# Surrogate-model predictions for materials that may not exist (not first-principles results)

Q: What does ML-r²SCAN with HSE06 band edges give for Sr substituting for Ba (Sr$_\text{Ba}$) in Ba$_2$Ge (Pnma) (at the chemical potential limit most favorable to the defect) (remark: further charges may be stable)?
A: The formation energy E$_f$ of the defect with charge 0 for a Fermi level at the top of the valence band is -0.06 eV.